# Neural-network predictions for real and hypothetical materials

At the ML-r²SCAN+rVV10 with HSE06 band edges level, a hexagonal lanthanum (0001)/cubic beryllium selenide (110) stack (remark: this method failed a lab check) shows a Φ_Bn of 0.98 eV.
At the ML-optB86b-vdW level, Sc₆As₅Se (space group P-6m2) shows a predicted electronic band gap of 0.00 eV.
At the ML-r²SCAN+U, with HSE06's ε∞ level, CoPdNb₂O₈ (space group C2/m) shows an ε(0) of 32.3.
At the ML-r²SCAN+rVV10 level, NaCd₂AgHg₂S₇ (space group C2/c) shows a m_h* of 1.27 m_0.
According to ML-HSE, SrW₂TeO₉ (space group P2₁) has a predicted electronic band gap of 4.67 eV.
At the ML-r²SCAN level, Zr₂LaAg₄ (space group Immm) shows a ħω_p of 3.40 eV.
At the ML-r²SCAN+rVV10 level, the (110) surface of Rb3PS4 (space group I-43m) shows an ionization potential of 3.93 eV.
According to ML-r²SCAN, DyPaNi₂B₈ (space group I4/mmm) (remark: 4f levels left out) has a predicted electronic band gap of 0.00 eV.
According to ML-HSE, CaNiSi2O6 (space group C2/c) has a predicted electronic band gap of 5.83 eV.
At the ML-r²SCAN+rVV10 with HSE06 band edges level, cubic rubidium bromide (110) covered by columbite-type magnesium niobate (100) shows a valence band offset of the film with respect to the substrate of -0.73 eV.
According to ML-r²SCAN+rVV10 with HSE06 band edges, the lead (111)–antimonene monolayer interface (remark: this method failed a lab check) has a Φ_Bn of 0.64 eV.
According to ML-r²SCAN+rVV10 with HSE06 band edges, C2/m CuAl(001) on I-42d CuGaS2(103) (remark: this method failed a lab check) has a Φ_Bn of 1.21 eV.
According to ML-HSE06 with spin–orbit coupling, an In₀.₃₁₂₅Ga₀.₆₈₇₅As₀.₂₅Sb₀.₇₅/Al₀.₆₈₇₅Ga₀.₃₁₂₅As₀.₂₅Sb₀.₇₅ heterostructure, strained to InAs (001) (remark: this method failed a lab check) has a valence band offset of the first layer with respect to the second layer of 0.33 eV.
At the ML-r²SCAN+rVV10 level, SbP3H15C3S (space group P21) shows an average electron effective mass of 1.71 m_0.
At the ML-r²SCAN+rVV10 level, ScVInBrCl₅ (space group I-4) shows a m_h* of 15.9 m_0.
According to ML-PBEsol+U, GdHfO₃ (space group Pnma) has an optical dielectric constant of 6.44.
At the ML-r²SCAN level, Mg₂₁Bi₈Br₁₈ (space group Fm-3m) shows an E_form of -1.07 eV/atom.
At the ML-r²SCAN+rVV10 with HSE06 band edges level, a body-centered cubic sodium (100)/tetragonal Ba₄Sb₂O (001) stack (remark: this method failed a lab check) shows a Φ_Bn of -0.13 eV.
At the ML-HSE level, tin on the antimony site in schafarzikite-type MgSb₂O₄ (remark: further charges may be stable) shows a (0/-) CTL above the VBM of 1.42 eV.
At the ML-r²SCAN level, MnFe₂Pd (space group Ibam) shows a predicted electronic band gap of 0.00 eV.
At the ML-r²SCAN+rVV10 with HSE06 band edges level, Y(0001) on LiF(110) (rock salt structure) shows a Φ_Bn of 4.11 eV.
At the ML-r²SCAN+rVV10 level, a-As₆₅Sb₁₂Se₁₂S₁₁ (remark: a learned potential made the glass) shows a formation energy E_f of 0.04 eV/atom.
At the ML-HSE level, La₄Tc₃O₁₂ (space group Aea2) shows an E_form of -2.66 eV/atom.
According to ML-r²SCAN+rVV10, the silicon nitride (10−10) (β-silicon nitride structure)–AgMg (110) interface (remark: this method failed a lab check) has a work of separation (WoS) of 2.03 J m-2.
At the ML-r²SCAN level, the a-SiO₂/a-HfO₂ heterostructure with a ternary oxide interlayer of 75 cation% Mg and 25 cation% Li (remark: a learned potential made the glass; this method failed a lab check; the HfO2 is largely crystalline) shows a Vth change of -0.532 V.
At the ML model of a dielectric-dependent hybrid with spin–orbit coupling level, a β-AlGaO₃/β-Al₁.₅Ga₀.₅O₃ heterostructure, strained to β-Al₀.₂₅In₀.₅Ga₁.₂₅O₃ (010) (remark: this method failed a lab check) shows a conduction band offset of the second layer with respect to the first layer of 0.37 eV.
At the ML-r²SCAN level, a V₄Cr₄C(110) slab (space group P4/mmm) shows a WF of 4.57 eV.
At the ML-r²SCAN+rVV10 level, the hafnium carbide (110) (rock salt type)–silver (111) interface (remark: this method failed a lab check) shows a work of separation (WoS) of 2.61 J m-2.
According to ML-r²SCAN, Ti in dilute solid solution in face-centered cubic Pd has a solution energy E_sol (elemental solute reference) of -3.23 eV.
According to ML-DD-RSH-CAM, Ta on As's site in AgAsTeO6 (space group P-31c) (remark: further charges may be stable) has a (0/-) CTL above the VBM of 3.43 eV.
According to an ML model of the study of adsorption in HSE06 (starting from r²SCAN's structures), a LiCu₃Si(001) slab (space group Cmcm) has a ΔE_ads(CO) at the HSE06 level of -0.68 eV.
According to ML-HSE, nitrogen on the oxygen site in Ba₅As₂PO (space group Cmc2₁) (remark: further charges may be stable) has a (0/-) CTL above the VBM of 0.50 eV.